Machine-learning estimates, not calculations

crystal; symmetry; case; theory; remark; result
4H-carborundum; P63mc; As substituting for Si neighboring a vanadium interstitial defect; ML-predicted DFT-HSE06; shallow levels aren't counted; (2+/3+) level relative to the valence band maximum 0.82 eV
monoclinic HfO2; P21/c; Lu on Hf's site next to P on O's site; ML-DFT-HSE06; -; complex binding energy for (Lu_Hf-P_O)^0 from Lu_Hf^- + P_O^+ (energy released on pairing) 0.46 eV